formula	theory	interfacial energy [J/m^2]
In2AsP(001) covered by ZrRu2	ML-r2SCAN meta-GGA	0.07
InP(110) covered by Nb2Se3	ML-r2SCAN meta-GGA	0.75
InAs(100) covered by Ti3Pt5	ML-r2SCAN meta-GGA	0.94
Ga2AsSb(110) covered by Eu	ML-r2SCAN meta-GGA	-2.85